Rough figures, taken from calculations and perturbed at random

At the approximate HSE06 level, the nearest-neighbour pair of the O-on-S substitution and an empty Mo lattice site in 2H-MoS2 shows a complex binding energy with E_F at mid-gap of 0.62 eV.